{"compound": "Ca₃LaRhO₆(011̄2) slab", "space_group": "R3̄c", "method": "ML-DFT-r2SCAN", "surface energy per unit area [J/m2]": 1.19}
{"compound": "a-SiO₂/(Pr,Sc)Ox/a-HfO₂ (Pr:Sc = 75:25 in the interlayer)", "method": "ML-DFT-r2SCAN", "remark": "a learned potential made the glass; this method failed a lab check; the HfO2 is largely crystalline", "Vt shift [V]": -0.518}
{"compound": "BaO-ended BaSnO₃ (001) (cubic perovskite type)–Tl (0001) interface", "method": "ML-r2SCAN+rVV10", "remark": "this method failed a lab check", "work of separation [J/m2]": 0.52}
{"compound": "Sr₂NbSbO₆", "space_group": "Pna2₁", "method": "ML-DFT-HSE06", "predicted energy band gap [eV]": 3.72}
{"compound": "Mg₂Ni₃₀Sn₃Te₁₀", "space_group": "P6mm", "method": "ML-DFT-r2SCAN", "K0 [GPa]": 92}
{"compound": "Ca₃Si₈SnMo₆", "space_group": "Pnma", "method": "ML-DFT-r2SCAN", "predicted energy band gap [eV]": 0.00}
{"compound": "LiHoSe2", "space_group": "R-3m", "system": "at 300 K", "method": "ML-r2SCAN+rVV10", "lattice thermal conductivity without isotope scattering [W/m·K]": 2.65}
{"compound": "NaAsSe₂", "space_group": "Pc", "method": "ML-DFT-r2SCAN", "lattice contribution to the thermal conductivity at 300 K (directional average, single isotope per element, r2SCAN + BTE) [W/m·K]": 0.79}
{"compound": "LiAg₂FeAl₂O₆(011̄8) slab", "space_group": "R3̄m", "method": "ML-DFT-r2SCAN", "valence band maximum below the vacuum level [eV]": 4.90}
{"compound": "amorphous La92Co8 oxide", "method": "ML-r2SCAN with HSE06's shift", "remark": "a learned potential made the glass; this method failed a lab check", "predicted Tauc bandgap Eg [eV]": 4.32}
{"compound": "LaMnAuGe2", "space_group": "I-4m2", "method": "ML-DFT-r2SCAN", "formation energy from the elements [eV per atom]": -0.67}
{"compound": "CoScTl", "space_group": "I4/mmm", "method": "ML-DFT-r2SCAN", "shear modulus [GPa]": 38.1}
{"compound": "Ir", "space_group": "Fm3̄m", "system": "Mn at infinite dilution", "method": "ML-DFT-r2SCAN", "solution energy referenced to the solute's elemental chemical potential [eV]": -0.92}
{"compound": "Ti₂MnAl₄FeN₁₀", "space_group": "Cmmm", "method": "ML-DFT-r2SCAN", "shear modulus [GPa]": 155}
{"compound": "melt-quenched amorphous 75ZrO₂-25SiO₂ (mol%)", "method": "ML-DFT-r2SCAN", "remark": "a learned potential made the glass", "ε(0)": 17.3}
{"compound": "Fe2V3O9", "space_group": "P21", "method": "ML-PBEsol+U", "high-frequency relative permittivity": 8.4}
{"compound": "WRh3 on β-Ga2O3(-201)", "method": "ML-DFT-r2SCAN", "interfacial energy [J/m2]": 2.22}
{"compound": "Im-3m Li(110) on P213 CoSi(100)", "method": "ML-r2SCAN+rVV10", "remark": "this method failed a lab check", "work of separation [J/m2]": 2.19}
{"compound": "W₃OS₅", "space_group": "R3m", "method": "ML-DFT-HSE06", "predicted energy band gap [eV]": 1.50}
{"compound": "Sr3Sn on amorphous ZrO2", "method": "ML-DFT-r2SCAN", "remark": "a learned potential made the glass", "work of separation W_sep without relaxation [J/m2]": 2.87}
{"compound": "La₂Y₃Ag₃", "space_group": "Immm", "method": "ML-DFT-r2SCAN", "predicted energy band gap [eV]": 0.00}
{"compound": "MgSi₂Se₅", "space_group": "C222₁", "method": "ML-r2SCAN+rVV10", "electron band mass [mₑ]": 0.60}
{"compound": "SrSnO₃", "space_group": "Cmcm", "system": "neutral O vacancy defect (VO), μ_O at the O-rich limit", "method": "ML-DFT-r2SCAN", "ΔEf [eV]": 4.71}
{"compound": "ZnC4H2Te4·2H2O", "space_group": "Cc", "system": "(010) surface", "method": "ML-r2SCAN+rVV10", "valence band maximum below the vacuum level [eV]": 5.08}
{"compound": "Ni₆AgGe(001) slab", "space_group": "P4/mmm", "method": "ML-DFT-r2SCAN", "E_vac − EF [eV]": 4.44}
{"compound": "Ni(NO₃)₂·2H₂O", "space_group": "P2₁/c", "method": "ML-r2SCAN+U", "K0 [GPa]": 31.9}
{"compound": "junction between CaSnO₃ and Sr₀.₅Pb₀.₅HfO₃, (001) orientation, at the in-plane lattice constant of CaTiO₃", "method": "an ML model of a dielectric-dependent hybrid + spin-orbit coupling", "remark": "this method failed a lab check", "valence band step from Sr₀.₅Pb₀.₅HfO₃ to CaSnO₃ [eV]": -1.76}
{"compound": "Ag₈Ge(101̄1) slab", "space_group": "P3", "method": "ML-DFT-r2SCAN", "E_ads of H₂O (r2SCAN) [eV]": -0.30}
{"compound": "TiAs₃O₆(0001) slab", "space_group": "P6₃22", "method": "ML-DFT-r2SCAN", "valence band maximum below the vacuum level [eV]": 4.67}
{"compound": "CdBeSe₂", "space_group": "I4̄2d", "system": "Se on the Cd site (SeCd)", "method": "ML-DD-RSH-CAM", "remark": "further charges may be stable", "trap level Et − Ev (+/0) [eV]": 0.79}
{"compound": "CdS (0001)A [P6₃mc] with an InF₃ (011̄2) [R3̄c] overlayer", "method": "ML-r2SCAN+rVV10 with HSE06 band edges", "valence band step from CdS to InF₃ [eV]": -3.79}
{"compound": "InMo₄S₈", "space_group": "Ccce", "system": "calculated at 300 K", "method": "ML-r2SCAN+rVV10", "lattice thermal conductivity without isotope scattering [W/m·K]": 8.0}